- orthorhombic Ca2TbGaS5 [Cmc2_1, no. 36]: ML-r2SCAN+rVV10 distance to the next valence band 0.00 eV
- tetragonal ZrRu2Zn2B [P4/mmm, no. 123]: ML-r²SCAN resistivity times mean free path along best axis 14 ×10⁻¹⁶ Ω m²
- orthorhombic Y3Sc2Si3 [Immm, no. 71]: ML-r²SCAN unscreened plasma energy of free electrons 2.4 eV
- C5H6N4OS [C2/c]: ML-r2SCAN + spin-orbit coupling conduction spin splitting 0 meV